Surrogate-model predictions

According to surrogate r2SCAN+rVV10, F-43m GaN(100) on C2/c LuNbO4(110) has an interfacial work of separation of 1.95 J m-2.
According to surrogate r2SCAN+rVV10, a film of P6/mmm VB$_2$(10$\bar{1}$1) on P6$_2$22 NbSi$_2$(0001) has an interfacial work of separation of 3.48 J m-2.
According to surrogate r2SCAN+rVV10, a film of Pm$\bar{3}$m ThTe(111) on I4/mmm NbPd$_3$(101) has an interfacial work of separation of 3.37 J m-2.
According to surrogate r2SCAN+rVV10, a film of Fm$\bar{3}$m Co$_2$MnSn(100) on F$\bar{4}$3m CdSe(100) (remark: this method failed a lab check: work of separation) has an interfacial work of separation of 2.22 J m-2.
At the surrogate r2SCAN+rVV10 level, P-31c Ti6O(10-10) on P4/mmm MnIr(112) shows an interfacial work of separation of 4.52 J m-2.
According to surrogate r2SCAN+rVV10, a film of Im$\bar{3}$m Cr(110) on C2/m BaBiO$_3$(111) (remark: this method failed a lab check: work of separation) has an interfacial work of separation of 3.76 J m-2.
According to surrogate r2SCAN+rVV10, a film of C2/m Nb$_6$C$_5$(021) on P6$_3$/mmc MnSb(10$\bar{1}$1) has an interfacial work of separation of 2.58 J m-2.
According to surrogate r2SCAN+rVV10, a film of Cmcm VB(010) on Fm$\bar{3}$m TbTe(100) has an interfacial work of separation of 2.49 J m-2.
According to surrogate r2SCAN+rVV10, a film of P$\bar{6}$m2 MoP(0001) on Fm$\bar{3}$m Ag(111) has an interfacial work of separation of 2.96 J m-2.
According to surrogate r2SCAN+rVV10, a film of I$\bar{4}$2d AgAlSe$_2$(101) on Fm$\bar{3}$m GeTe(110) has an interfacial work of separation of 0.43 J m-2.
At the surrogate r2SCAN+rVV10 level, a film of P6$_3$/mmc Zr(0001) on I4$_1$/amd WB(001) shows an interfacial work of separation of 4.93 J m-2.
At the surrogate r2SCAN+rVV10 level, a film of P6$_3$/mmc AlTi$_4$N$_3$(0001) on Pm$\bar{3}$m SrTiO$_3$(100) (remark: this method failed a lab check: work of separation) shows an interfacial work of separation of 3.09 J m-2.